# Machine-learning estimates for materials that may not exist (not simulated directly)

At the ML-DFT-r2SCAN level, LaSn3 on ZnSe(110) shows an energy per unit interface area of -0.33 J/m².

At the ML-DFT-r2SCAN level, Mo3Ge on AlGaN2(000-1) shows an energy per unit interface area of 1.81 J/m².